# Machine-learning estimates (not first-principles results)

We ran ML-r2SCAN+rVV10 with HSE06 band edges on monolayer PtSe2 on NbSe2 (remark: this method failed a lab check) and found that its electron barrier is 1.34 eV.
We ran ML-r2SCAN+rVV10 on orthorhombic NdRhO₃(011)/orthorhombic ScAlN₂(010) [wurtzite (10-10)], fit 2 (remark: this method failed a lab check) and found that its work of separation is 2.68 J/m².
We ran ML-r2SCAN meta-GGA on a (0001)-oriented SrZn₁₃S₁₄ surface (P3, no. 143) and found that its surface energy is 0.51 J/m².
We ran an ML model of the study of adsorption in HSE06 (starting from r2SCAN's structures) on a (100)-oriented YHfSn₂ surface (Amm2, no. 38) and found that its adsorption energy of H by HSE06 is -0.42 eV.